Properties predicted by machine learning for possibly hypothetical materials:

| crystal | theory | remark | Schottky barrier height for electrons [eV] |
|---|---|---|---|
| HfN(100)/ML ZrS3 | ML-r2SCAN+rVV10 with HSE06 band edges | this method failed a lab check | 0.1 |